{"formula": "RhY", "sg": "Pm-3m", "xc": "ML-r2SCAN", "volume-normalised absorption cross-section of a small spherical particle in water over 700–1350 nm [μm²/μm³]": 6.02}